Compound & Space group & Method & Enthalpy of formation [eV atom⁻¹] \\
\hline
Y$_2$Li$_5$C & R$\bar{3}$m & ML-DFT-r2SCAN & -0.07 \\